Calculated results with some random noise added

approximate HSE06 gives Mg migration by the interstitial mechanism in YOF [R-3m] (rhombohedral, charge +2) (remark: The lowest form's or the saddle's largest moves, in the smaller cell and then in HSE06, add up to over 0.8 Å, so HSE06's value is less sure) a migration energy (E$_m$) for three-dimensional transport of 2.95 eV.

approximate HSE06 gives the $\mathrm{N_{O}}$–$\mathrm{V_{Ga}}$ pair in β-Ga$_2$O$_3$ (remark: N_O–v_Ga(-4) may not be converged; N_O–v_Ga can rearrange into a lower defect; v_Ga can rearrange into a lower defect) a binding energy of the complex (> 0 is attractive) for Fermi level at the conduction band minimum of -0.8 eV.

approximate HSE06 gives the $\mathrm{F_{O}}$–$\mathrm{F_{i}}$ pair in monoclinic ZrO$_2$ (remark: F_O–F_i(+2) can rearrange into a lower defect; F_O–F_i can rearrange into a lower defect) a (1+/2+) charge transition level above the VBM of 0.56 eV.

approximate HSE06 gives N on As's site next to Zn on Ga's site in zinc-blende GaAs [F-43m] a binding energy of the complex (> 0 is attractive) for Fermi level in the middle of the gap of 0.06 eV.